Surrogate-model predictions

Cu3Au(100) (Pm-3m) with a Fe(100) (Im-3m) overlayer / ML-estimated r2SCAN+rVV10 / work of separation: 3.41 J/m²
PbS(100) (Fm-3m) with an Al(100) (Fm-3m) overlayer / ML-estimated r2SCAN+rVV10 (remark: this method failed a lab check: work of separation) / work of separation: 0.79 J/m²
TiSe2(0001) (P-3m1) with a Nb3S4(10-10) (P63/m) overlayer / ML-estimated r2SCAN+rVV10 / work of separation: 1.31 J/m²
P4/nmm LaCuOSe(102) on Pm-3m BaZrO3(110) / ML-estimated r2SCAN+rVV10 / work of separation: 1.28 J/m²
Mg(0001) on SrSnO3(001) (orthorhombic perovskite structure) / ML-estimated r2SCAN+rVV10 (remark: this method failed a lab check: a work of adhesion's change between two substrates) / work of separation: 2.71 J/m²
Mg(0001) on Li3PO4(110) (lithiophosphate structure) / ML-estimated r2SCAN+rVV10 (remark: this method failed a lab check: a work of adhesion's change between two substrates) / work of separation: 0.39 J/m²
K(110) (Im-3m) with a TaB(111) (Cmcm) overlayer / ML-estimated r2SCAN+rVV10 / work of separation: 1.04 J/m²
InI(001) (Cmcm) with a ZnIn2Te4(100) (I-4) overlayer / ML-estimated r2SCAN+rVV10 / work of separation: 0.23 J/m²
Sr3V2O8(0001) (R-3m) with a TaO2(101) (P42/mnm) overlayer / ML-estimated r2SCAN+rVV10 (remark: this method failed a lab check: work of separation) / work of separation: 1.47 J/m²
Mo2B(101) (I4/mcm) with a HfGe2(021) (Cmcm) overlayer / ML-estimated r2SCAN+rVV10 / work of separation: 3.36 J/m²
Sr3SiO(001) (Pnma) with a MnPd(110) (P4/mmm) overlayer / ML-estimated r2SCAN+rVV10 (remark: this method failed a lab check: work of separation) / work of separation: 1.35 J/m²
Ti(0001) in contact with B-terminated VB2(0001) / ML-estimated r2SCAN+rVV10 (remark: this method has passed no lab check, and failed one on pairs that react) / work of separation: 8.08 J/m²
MgPd(111) (Pm-3m) with a ScSi(111) (Cmcm) overlayer / ML-estimated r2SCAN+rVV10 / work of separation: 2.55 J/m²
Pm-3m ScPt3(100) on Pm-3m BaMoO3(100) / ML-estimated r2SCAN+rVV10 / work of separation: 2.89 J/m²
AgGaSe2(101) (I-42d) with a TaN(100) (Fm-3m) overlayer / ML-estimated r2SCAN+rVV10 (remark: this method failed a lab check: work of separation) / work of separation: 1.27 J/m²
Tl(0001) in contact with MgO(001) / ML-estimated r2SCAN+rVV10 (remark: this method failed a lab check: a work of adhesion's change between two substrates) / work of separation: 0.41 J/m²
LaCu2(10-11) (P6/mmm) with an AcH2(111) (Fm-3m) overlayer / ML-estimated r2SCAN+rVV10 / work of separation: 1.37 J/m²
Ga(010) in contact with C54-structured TiSi2(111) / ML-estimated r2SCAN+rVV10 (remark: this method has passed no lab check, and failed one on pairs that react) / work of separation: 1.63 J/m²
NdRhO3(011) (Pnma) with a PdHg(101) (P4/mmm) overlayer / ML-estimated r2SCAN+rVV10 (remark: this method failed a lab check: work of separation) / work of separation: 1.66 J/m²
V(110) in contact with W5Si3(101) / ML-estimated r2SCAN+rVV10 (remark: this method has passed no lab check, and failed one on pairs that react) / work of separation: 5.06 J/m²
TiAl3(112) (I4/mmm) with a Ta6S(10-1) (C2/c) overlayer / ML-estimated r2SCAN+rVV10 / work of separation: 3.21 J/m²
Fd-3m ZrW2(100) on P-62m Pd2Si(10-10) / ML-estimated r2SCAN+rVV10 / work of separation: 4.52 J/m²
Pd3B(001) (Pnma) with a NdSb(100) (Fm-3m) overlayer / ML-estimated r2SCAN+rVV10 / work of separation: 2.02 J/m²
PbSb2O6(10-11) (P-31m) with a CrB4(001) (Pnnm) overlayer / ML-estimated r2SCAN+rVV10 (remark: this method failed a lab check: work of separation) / work of separation: 2.24 J/m²
Pt2Si(100) (I4/mmm) with a TiSb2(110) (I4/mcm) overlayer / ML-estimated r2SCAN+rVV10 / work of separation: 2.34 J/m²
NbAs(001) (I41md) with a Ta(111) (Im-3m) overlayer / ML-estimated r2SCAN+rVV10 / work of separation: 4.61 J/m²
Pbca HfO2(010) on P21/m TiS3(001) / ML-estimated r2SCAN+rVV10 / work of separation: 0.32 J/m²
TiB(001) (Pnma) with a Mo(110) (Im-3m) overlayer / ML-estimated r2SCAN+rVV10 / work of separation: 4.54 J/m²
Cmcm YGe3(021) on Cmcm Sr2Ta2O7(010) / ML-estimated r2SCAN+rVV10 (remark: this method failed a lab check: work of separation) / work of separation: 0.53 J/m²
Cd2GeAs4(100) (Pnma) with a LaCu2(0001) (P6/mmm) overlayer / ML-estimated r2SCAN+rVV10 (remark: this method failed a lab check: work of separation) / work of separation: 1.79 J/m²
CoSi2(110) (Fm-3m) with a Nb(110) (Im-3m) overlayer / ML-estimated r2SCAN+rVV10 / work of separation: 4.5 J/m²
Al(001) in contact with Pt-terminated PtCoO2(0001) / ML-estimated r2SCAN+rVV10 (remark: this method has passed no lab check, and failed one on pairs that react) / work of separation: 5.99 J/m²